These calculated values have been blurred a little, so none is exact

baddeleyite-type hafnium(IV) oxide, Sc_Hf–Sc_Hf pair by approximate DFT-HSE06 (remark: the host may rearrange around Sc_Hf–Sc_Hf(+1); the host may rearrange around Sc_Hf(+1)) -> binding energy (positive if they attract) (Sc_Hf(0) + Sc_Hf(+1) → Sc_Hf–Sc_Hf(+1)) 1.69 eV